Estimated by a model fitted to DFT

Task: estimate the surrogate HSE06 result for B replacing Al complexed with Ta replacing Al in w-aluminum nitride (remark: shallow levels aren't counted).
Answer: (0/1-) level relative to the valence band maximum 5.27 eV

Task: estimate the ML-estimated HSE06 result for Nb replacing Al complexed with Y replacing Al in θ-alumina (remark: shallow levels aren't counted).
Answer: (0/1-) level relative to the valence band maximum 6.07 eV

Task: estimate the surrogate HSE06 result for a substitutional F dopant complexed with a substitutional Sn dopant in carbon (C) (#227) (remark: shallow levels aren't counted).
Answer: (2+/1+) level relative to the valence band maximum 0.65 eV

Task: estimate the ML-HSE06 result for Re replacing Hf complexed with the Zr vacancy in ordered Hf0.5Zr0.5O2 (#7) (ordered mixed crystal) (remark: shallow levels aren't counted).
Answer: (4-/5-) level relative to the valence band maximum 5.14 eV